Predictions of a model fitted to DFT (not simulated directly):

compound & functional & remark & work of separation [J/m²] \\
\hline
P63/mmc Lu(10-10) on Fm-3m ErAs(100) & ML-r2SCAN+rVV10 & this method failed a lab check & 1.76 \\
Pd$_{2}$Si(10-10) [P-62m]/Ti(0001) [P6$_{3}$/mmc] interface & ML-r2SCAN+rVV10 & this method failed a lab check & 4.37 \\
Cm AlGa3N4(010) [wurtzite (11-20)] on P42/mnm SnO2(100), fit 2 & ML-r2SCAN+rVV10 & this method failed a lab check & 1.79 \\
Co(0001) [P6$_{3}$/mmc]/K$_{3}$Bi(0001) [P6$_{3}$/mmc] interface & ML-r2SCAN+rVV10 & this method failed a lab check & 0.94 \\
P-3m1 SnS2(0001) on P63/mmc Zr(0001) & ML-r2SCAN+rVV10 & this method failed a lab check & 3.91 \\
PtSe$_{2}$(0001) [P-3m1]/Ba$_{2}$TiSi$_{2}$O$_{8}$(110) [P4bm] interface, lattice match 2 & ML-r2SCAN+rVV10 & this method failed a lab check & 0.29 \\
Mg(10-10) [P6$_{3}$/mmc]/Ge$_{2}$ON$_{2}$(010) [Cmc2$_{1}$] interface & ML-r2SCAN+rVV10 & this method failed a lab check & 2.86 \\
In$_{4}$Se$_{3}$(010) [Pnnm]/BaNb$_{4}$O$_{6}$(001) [P4/mmm] interface & ML-r2SCAN+rVV10 & this method failed a lab check & 0.63 \\
BiTi$_{8}$O$_{7}$(010) [Cmmm]/FeP$_{2}$(010) [Pnnm] interface & ML-r2SCAN+rVV10 & this method failed a lab check & 1.93 \\
C2/m TaSb2(20-1) on Fm-3m Cu(111) & ML-r2SCAN+rVV10 & this method failed a lab check & 2.09 \\
VNi$_{3}$(001) [I4/mmm]/BaSnO$_{3}$(110) [Pm-3m] interface, lattice match 2 & ML-r2SCAN+rVV10 & this method failed a lab check & 2.88 \\
BaTiO$_{3}$(100) [Amm2]/Ba$_{2}$CaWO$_{6}$(112) [I4/m] interface & ML-r2SCAN+rVV10 & this method failed a lab check & 2.02 \\
Al(111) [Fm-3m]/CsICl$_{2}$(11-20) [R-3m] interface & ML-r2SCAN+rVV10 & this method failed a lab check & 0.81 \\
SiB$_{3}$(100) [Imma]/CoAsS(010) [Pca2$_{1}$] interface & ML-r2SCAN+rVV10 & this method failed a lab check & 2.45 \\
Nb$_{4}$O$_{5}$(201) [P4$_{2}$/nmc]/Hf$_{3}$Ge$_{2}$(100) [P4/mbm] interface & ML-r2SCAN+rVV10 & this method failed a lab check & 3.11 \\
PbTiO$_{3}$(110) [Pm-3m]/K$_{2}$SO$_{4}$(100) [Pnma] interface & ML-r2SCAN+rVV10 & this method failed a lab check & 0.67 \\
KZnF$_{3}$(100) [Pm-3m]/BaTiO$_{3}$(010) [Amm2] interface & ML-r2SCAN+rVV10 & this method failed a lab check & 1.28 \\
Zr$_{3}$GeO$_{8}$(001) [I-42m]/Au(111) [Fm-3m] interface & ML-r2SCAN+rVV10 & this method failed a lab check & 0.82 \\
ZnSe(110) [F-43m]/GeSb$_{2}$Te$_{4}$(0001) [R-3m] interface & ML-r2SCAN+rVV10 & this method failed a lab check & 0.26 \\
Pa-3 SrN2O6(100) on C2/m Ga4GeO8(20-1) & ML-r2SCAN+rVV10 & this method failed a lab check & 0.51 \\
SrMoO$_{4}$(001) [I4$_{1}$/a]/PtTe$_{2}$(0001) [P-3m1] interface & ML-r2SCAN+rVV10 & this method failed a lab check & 0.38 \\
Fm-3m Ca(111) on Fm-3m Ir(110) & ML-r2SCAN+rVV10 & this method failed a lab check & 3.65 \\
Ta(100) [Im-3m]/AlSb(110) [F-43m] interface & ML-r2SCAN+rVV10 & this method failed a lab check & 2.61 \\
F-43m BN(110) on Fd-3m Si(100), fit 3 & ML-r2SCAN+rVV10 & this method failed a lab check & 1.11 \\